Q: What does ML-HSE06 hybrid DFT give for the (11-20) surface of Sr4SiO6 [R-3c] (from the bulk band edges)?
A: The ionization potential is 4.15 eV.

Q: What does ML-HSE06 hybrid DFT give for the (01-12) surface of PbMg(CO3)2 [R-3] (from the bulk band edges)?
A: The ionization potential is 8.12 eV.

Q: What does ML-HSE06 hybrid DFT give for the (001) surface of SrNd2Ga2O7 [P42/mnm] (from the bulk band edges) (remark: 4f levels left out)?
A: The ionization potential is 5.34 eV.

Q: What does ML-HSE06 hybrid DFT give for the (0001) surface of TeSe2 [R-3m] (from the bulk band edges)?
A: The ionization potential is 5.72 eV.

Task: estimate the ML-r2SCAN meta-GGA result for the (100) surface of AgPdNbO4 [C2] (from the bulk band edges).
Answer: ionization potential 5.10 eV

Q: What does ML-r2SCAN meta-GGA give for the (110) surface of PbZrO3 [Pm-3m] (from the bulk band edges)?
A: The ionization potential is 5.87 eV.

Q: What does ML-r2SCAN meta-GGA give for the (101) surface of Ca4ScGa2AlO10 [P21/c] (from the bulk band edges)?
A: The ionization potential is 5.46 eV.

Q: What does ML-r2SCAN+rVV10 give for the (100) surface of Fr2SmInTeS3 [C2/c] (from the bulk band edges) (remark: 4f levels left out)?
A: The ionization potential is 3.76 eV.

Q: What does ML-HSE06 hybrid DFT give for the (100) surface of Y2TiO5 [Pnma] (from the bulk band edges)?
A: The ionization potential is 7.04 eV.

Task: estimate the ML-HSE06 hybrid DFT result for the (101) surface of FeSeO4 [Pnma] (from the bulk band edges).
Answer: ionization potential 7.09 eV

Q: What does ML-HSE06 hybrid DFT give for the (102) surface of ZnAl2S4 [Pnma] (from the bulk band edges)?
A: The ionization potential is 7.66 eV.

Task: estimate the ML-HSE06 hybrid DFT result for the (101) surface of Pb9O4Br10 [P4/n] (from the bulk band edges).
Answer: ionization potential 6.91 eV